Estimated by a model fitted to DFT

Interstitial Hf atoms with charge +4 in GaSb (zinc-blende) was studied in ML-estimated r2SCAN, where its activation energy for migration equals 1.74 eV.
Within ML-estimated r2SCAN, migration of interstitial tellurium in SnO2 [P42/mnm] (rutile, charge +6) is found to have an energy barrier for diffusion (excluding formation) of 1.85 eV.